Values estimated by a neural network for materials that may not exist (not simulated directly):

Crystal  Symmetry  Functional  Optical permittivity ε_opt
Mg2Co4Ni3As2O15  P42/nmc  ML-HSE06 hybrid DFT  3.97